Values estimated by a neural network for materials that may not exist (not first-principles results).

Sr3Pt2Cu (Pnma), (102) surface plane by ML-r2SCAN => surface energy γ 0.64 J m⁻²
GeV3OS4 (P2), (10-1) surface plane by ML-PBEsol => surface energy γ 0.47 J m⁻²